| Compound | Space group | System | Functional | Remark | Result |
|---|---|---|---|---|---|
| amorphous In64Ga20Si16 oxide | - | - | ML-DFT-r2SCAN | a learned potential made the glass | total dielectric constant (electronic + ionic) 13 |
| monolayer PdS2 on ZrTe2 | - | - | ML-r2SCAN+rVV10 | - | ideal work of separation (unrelaxed) 0.3 J/m² |
| Ba1 Zn5 | Pnma | - | ML-DFT-r2SCAN | - | electrical resistivity at 300 K 46 μΩ cm |
| O5 S2 Sr1 | P-1 | - | ML-DFT-r2SCAN | - | K0 33 GPa |
| Ba1 N3 W1 | P2_1/c | interstitial nitrogen | ML-r2SCAN with HSE06 band edges | further charges may be stable | donor level (0/+) above Ev 1.0 eV |
| AlZnNi16 | I4/mmm | - | ML-PBEsol + SOC | - | electrical resistivity at 300 K 5 μΩ cm |
| interface of In0.25Ga0.75As0.0625Sb0.9375 with AlAs grown on InAs(110) | - | - | ML-HSE06 + SOC | this method failed a lab check | ΔEc (AlAs relative to In0.25Ga0.75As0.0625Sb0.9375) 0.0 eV |
| Na2Ti4O9 | P21/m | - | ML-r2SCAN+rVV10 | - | electron band mass 4 m0 |
| Ag2 Be1 Ge1 S4 | I-4 | - | ML-DFT-r2SCAN | - | r2SCAN-BTE orientationally averaged lattice thermal conductivity at 300 K in the isotopically pure limit 1.0 W m-1 K-1 |
| monolayer HfS2 on Ni(111) | - | - | ML-r2SCAN+rVV10 with HSE06 band edges | this method failed a lab check | n-SBH 0.4 eV |
| Ba3Cd5O12 | Ia-3d | (211) surface | ML-DFT-r2SCAN | - | γ_surf 0.6 J/m² |
| melt-quenched amorphous Hf29.7Zn12.7O28.8N28.8 | - | - | ML-r2SCAN+rVV10 | a learned potential made the glass | E-modulus 145 GPa |
| ScAl3C3 | P63/mmc | Zr on Sc's site | ML-DFT-HSE06 | further charges may be stable | donor level (0/+) above Ev 0.7 eV |
| Y3ThGa4Cu9 | P4/nmm | (100) surface | ML-r2SCAN+rVV10 | - | γ_surf 1.6 J/m² |
| MgHfN2 | I-42d | - | ML-DFT-r2SCAN | without LO-TO splitting | maximum zone-center phonon frequency (no LO-TO splitting) 728 cm^-1 |
| Ba2 N1 O3 U1 | Immm | - | ML-DFT-HSE06 | - | estimated energy gap 2.8 eV |
| non-crystalline Te-B-Y-O (cation ratio Te:B:Y = 67:20:13) | - | - | ML-r2SCAN with HSE06's shift | a learned potential made the glass; this method failed a lab check | estimated optical band gap Eg from the Tauc plot 3.7 eV |
| melt-quenched amorphous phosphorus-selenium (36 at.% P and 64 at.% Se) | - | - | ML-r2SCAN+rVV10 | a learned potential made the glass | formation energy per atom 0.0 eV atom⁻¹ |
| Fe3Cu | Pm-3m | (111) surface | ML-DFT-r2SCAN | - | work function Φ 4.9 eV |
| Ra1 S2 | P6_3/mmc | (0001) facet | ML-r2SCAN+rVV10 | - | ionization energy 5.0 eV |
| monolayer HfSe2 on HfSiS | - | - | ML-r2SCAN+rVV10 | - | ideal work of separation (unrelaxed) 0.3 J/m² |
| Au1 Na2 Sb1 | Cmcm | hydrogen interstitial | ML-DFT-HSE06 | further charges may be stable | donor level (0/+) above Ev 0.6 eV |
| crystalline MoHfC2/a-HfSiO4 interface | - | - | ML-DFT-r2SCAN | a learned potential made the glass; this method failed a lab check | effective gate work function φm,eff 4.4 eV |
| Br3 Cl2 Sc1 | P6_3/mmc | - | ML-r2SCAN+rVV10 | - | electron band mass 1.6 m0 |
| amorphous Si74B19Y7 oxide | - | - | ML-r2SCAN with HSE06's shift | a learned potential made the glass; this method failed a lab check | estimated optical band gap Eg from the Tauc plot 7.1 eV |
| ZrRuP2 | P63/mmc | neutral Zr vacancy, Zr-rich | ML-r2SCAN+rVV10 | - | formation enthalpy 3.7 eV |
| In0.1875Al0.0625Ga0.75As/GaP0.9375Sb0.0625 on GaAs(001) | - | - | ML-HSE06 + SOC | this method failed a lab check | ΔEv (In0.1875Al0.0625Ga0.75As relative to GaP0.9375Sb0.0625) 0.2 eV |
| CsGd3O5 | Pnma | (101) surface | ML-r2SCAN+rVV10 | - | ionization energy 3.7 eV |
| melt-quenched amorphous Si22Ca15.4Te6.6O23N33.1 | - | - | ML-r2SCAN with HSE06's shift | a learned potential made the glass; this method failed a lab check | estimated optical band gap Eg from the Tauc plot 3.8 eV |
| Mo3Si on 6H-SiC(000-1) | - | - | ML-DFT-r2SCAN | - | γ_int 2.2 J/m² |
| melt-quenched amorphous Ta15.4Si9.3La7.4O68 | - | - | ML-DFT-r2SCAN | a learned potential made the glass | estimated energy gap including band tails 3.9 eV |
| Al2 Hf7 N5 | R-3m | - | ML-DFT-r2SCAN | - | modulus of elasticity in shear 133 GPa |